Estimates for ideal, clean interfaces

crystal; functional; remark; result
Im-3m Nb(110) on F-43m ZnSe(111)B; ML-predicted r2SCAN+rVV10; this method failed a lab check: work of separation; work of separation per unit area 2.4 J/m^2
Fe3C(010)/hexagonal MoTe2(0001) stack; ML-predicted r2SCAN+rVV10; this method failed a lab check: work of separation; work of separation per unit area 1.2 J/m^2
Ta2Se(001)/Ag2O3(010) stack; ML-predicted r2SCAN+rVV10; this method failed a lab check: work of separation; work of separation per unit area 2 J/m^2
Nb3Au(100)/TiTc(111) stack; ML-predicted r2SCAN+rVV10; -; work of separation per unit area 5.2 J/m^2
Pm-3m Cu3Au(110) on P4/mmm FePt(101); ML-predicted r2SCAN+rVV10; -; work of separation per unit area 2.9 J/m^2
CuTe(001)/SrF2(110) stack; ML-predicted r2SCAN+rVV10; this method failed a lab check: work of separation; work of separation per unit area 0.2 J/m^2
Cmcm SnSe(010) on P-62m CaAgAs(10-10); ML-predicted r2SCAN+rVV10; -; work of separation per unit area 0.9 J/m^2
CrB4(101)/Cu2ZnSnS4(100) stack; ML-predicted r2SCAN+rVV10; this method failed a lab check: work of separation; work of separation per unit area 1.8 J/m^2
MoP(0001)/CdAs2(100) stack; ML-predicted r2SCAN+rVV10; this method failed a lab check: work of separation; work of separation per unit area 3.2 J/m^2
Pt2Te3(0001)/ScTe(10-13) stack; ML-predicted r2SCAN+rVV10; -; work of separation per unit area 1.2 J/m^2
P212121 BeO2H2(011) on R-3m KSmS2(10-14); ML-predicted r2SCAN+rVV10; -; work of separation per unit area 0.6 J/m^2
cubic NbN(100)/TaP(101) stack; ML-predicted r2SCAN+rVV10; -; work of separation per unit area 2.6 J/m^2
Fd-3m Ti2C(111) on P-3m1 La2O2Se(0001); ML-predicted r2SCAN+rVV10; this method failed a lab check: work of separation; work of separation per unit area 2.2 J/m^2
tetragonal BaTiO3(100)/Si(111) stack; ML-predicted r2SCAN+rVV10; -; work of separation per unit area 2 J/m^2
P213 CoSi(111) on Fm-3m Cu(100); ML-predicted r2SCAN+rVV10; -; work of separation per unit area 3.3 J/m^2
SrTiO3(110)/HfSe3(101) stack; ML-predicted r2SCAN+rVV10; -; work of separation per unit area 0.4 J/m^2
Sc3InN(111)/SiC(111)B [F-43m] stack; ML-predicted r2SCAN+rVV10; this method failed a lab check: work of separation; work of separation per unit area 4.5 J/m^2
Mn2Au(110)/hexagonal CdS(10-10) stack; ML-predicted r2SCAN+rVV10; this method failed a lab check: work of separation; work of separation per unit area 1.1 J/m^2
NbSi2(0001)/ZnF2(101) stack; ML-predicted r2SCAN+rVV10; this method failed a lab check: work of separation; work of separation per unit area 1.1 J/m^2
Ca(111)/cubic HfO2(111) stack; ML-predicted r2SCAN+rVV10; this method failed a lab check: work of separation; work of separation per unit area 1 J/m^2
Sr(111) bonded to tungsten carbide-structured TaN(10−10); ML-predicted r2SCAN+rVV10; this method has passed no lab check, and failed one on pairs that react; interface separation energy 2 J/m^2
TiAl(101) on Sr-ended SrSnO3(010) (orthorhombic perovskite structure); ML-predicted r2SCAN+rVV10; this method failed a lab check: a work of adhesion's change between two substrates; interface separation energy 1.3 J/m^2
WN(10-10)/LaNi2(100) stack; ML-predicted r2SCAN+rVV10; -; work of separation per unit area 2.6 J/m^2
Fm-3m Ag(110) on P4/mbm Nb3Si2(100); ML-predicted r2SCAN+rVV10; -; work of separation per unit area 2.5 J/m^2
SnO(001)/SrTiN2(001) stack; ML-predicted r2SCAN+rVV10; -; work of separation per unit area 0.5 J/m^2
Mo2GaC(10-10)/LiF(100) stack; ML-predicted r2SCAN+rVV10; this method failed a lab check: work of separation; work of separation per unit area 0.3 J/m^2
Hf3Te2(001)/FeNi3(111) stack; ML-predicted r2SCAN+rVV10; -; work of separation per unit area 1.2 J/m^2
K2Se(111)/TmOI(001) stack; ML-predicted r2SCAN+rVV10; -; work of separation per unit area 0.2 J/m^2
ScPt(110)/HfGe2(010) stack; ML-predicted r2SCAN+rVV10; -; work of separation per unit area 2.6 J/m^2
cubic HfO2(111)/OsAs2(010) stack; ML-predicted r2SCAN+rVV10; -; work of separation per unit area 0.8 J/m^2
Fm-3m CaO(100) on P-3m1 AgScSe2(10-14); ML-predicted r2SCAN+rVV10; -; work of separation per unit area 0.7 J/m^2
Zn(0001) bonded to Ti2N(111); ML-predicted r2SCAN+rVV10; this method has passed no lab check, and failed one on pairs that react; interface separation energy 2 J/m^2